Values estimated by a neural network for real and hypothetical materials (not simulated directly)

ML-r²SCAN run on triclinic Li₂IrO₃ (P1̄) finished: formation enthalpy = -1.53 eV per atom